Task: estimate the ML-r2SCAN result for a (10-14) slab of intermetallic Ca$_2$Ni$_{17}$ (R-3m).
Answer: chlorine adsorption energy calculated with the r²SCAN functional -2.31 eV

Task: estimate the ML-r2SCAN+rVV10 result for Ni(001) on Sn-ended Ti2SnC(0001) (211 MAX structure) (remark: this method failed a lab check).
Answer: ideal work of separation 3.57 J m-2

Q: What does ML-r2SCAN give for an isolated Cu impurity in zirconium (P6/mmm)?
A: The solution energy referenced to the solute's elemental chemical potential is 0.56 eV.

Task: estimate the ML-r2SCAN result for a (201) slab of HfNi$_4$N$_2$ (hafnium nickel nitride) (P4$_2$/mnm).
Answer: hydrogen adsorption energy calculated with the r²SCAN functional -0.80 eV

Task: estimate the ML-r2SCAN result for BaPdF$_4$ (barium palladium fluoride) (P2/m).
Answer: CBM effective mass 4.0 m_e

Task: estimate the ML-r2SCAN result for Zn$_2$ZrO$_4$ (zinc zirconium oxide) (P4$_3$22).
Answer: hole effective mass m$_h$* 3.21 m_e

Task: estimate the ML-r2SCAN result for a neutral Sc vacancy in Mn5Si3Sc (P63/mcm) (Sc-rich).
Answer: ΔE$_f$ 3.27 eV

Q: What does ML-r2SCAN+U+rVV10 give for C$_6$CaLi$_{20}$MnO$_{16}$ (P-1)?
A: The hole effective mass m$_h$* is 20.2 m_e.

Task: estimate the ML-HSE06 + spin-orbit coupling result for AlAs0.625Sb0.375/AlAs0.25Sb0.75 on AlAs0.25Sb0.75(110) (remark: this method failed a lab check).
Answer: valence band lineup (AlAs$_{0.625}$Sb$_{0.375}$ measured from AlAs$_{0.25}$Sb$_{0.75}$) -0.13 eV

Task: estimate the ML-r2SCAN result for a (100) slab of BaBi$_2$O$_4$ (barium bismuth oxide) (Cmce).
Answer: ionization energy 4.81 eV

Q: What does ML-r2SCAN give for copper tungstate (Pnma)?
A: The bulk modulus B$_0$ is 93 GPa.

Q: What does ML-r2SCAN give for a neutral Sr vacancy in CaSrTa2O7 (Immm) (Sr-rich)?
A: The ΔE$_f$ is 9.73 eV.

Q: What does ML-HSE06 + spin-orbit coupling give for an In$_{0.5625}$Ga$_{0.4375}$As$_{0.5}$P$_{0.5}$/In$_{0.875}$Al$_{0.125}$As$_{0.0625}$P$_{0.9375}$ heterostructure on GaSb(001) (remark: this method failed a lab check)?
A: The valence band lineup (In$_{0.5625}$Ga$_{0.4375}$As$_{0.5}$P$_{0.5}$ measured from In$_{0.875}$Al$_{0.125}$As$_{0.0625}$P$_{0.9375}$) is 0.28 eV.

Task: estimate the ML-r2SCAN+rVV10 result for Pd(111) on KBr(110) (rock salt structure) (remark: this method failed a lab check).
Answer: ideal work of separation 0.66 J m-2

Task: estimate the ML-r2SCAN result for ScAu2Zn (Pmmn).
Answer: plasma frequency 5.22 eV

Task: estimate the ML-r2SCAN, quasi-harmonic to first order result for intermetallic Y$_6$Mg$_5$Al (Cmmm).
Answer: mean linear thermal expansion coefficient at 300 K from r2SCAN 12.6 ppm/K

Q: What does ML-r2SCAN give for SrScPd2Rh2Au2 (Pm)?
A: The shear modulus is 44.1 GPa.

Task: estimate the ML-r2SCAN+U result for CaMnO(BO3) (Pm, no. 6) (remark: without LO-TO splitting).
Answer: highest phonon wavenumber at q = 0 (without LO–TO splitting) 1325 1/cm

Q: What does ML-r2SCAN+rVV10 with HSE06 band edges give for titanium aluminide (101) on lanthanum oxyorthosilicate (−101)?
A: The n-type barrier height is 1.96 eV.

Task: estimate the ML-r2SCAN result for Zr$_2$Rh/gallium phosphide (110).
Answer: interface energy E$_{int}$ -0.51 J m-2

Q: What does ML-r2SCAN+rVV10 with HSE06 band edges give for rhombohedral zinc hexafluorostannate (01-12) on a cubic indium phosphide (110) substrate?
A: The valence band lineup (ZnSnF$_6$ measured from InP) is -4.94 eV.

Q: What does ML-r2SCAN give for intermetallic Sr$_6$MgPd (Amm2)?
A: The bulk modulus B$_0$ is 15.3 GPa.

Task: estimate the ML-r2SCAN+rVV10 result for a (01-12) slab of PtSnS$_3$ (platinum tin sulfide) (R-3).
Answer: ionization energy 5.32 eV

Task: estimate the ML-DD-RSH-CAM result for the P vacancy in Ge$_2$MgP$_2$ (P4$_2$mc) (remark: further charges may be stable).
Answer: trap level E$_t$ − E$_v$ (0/1-) 0.65 eV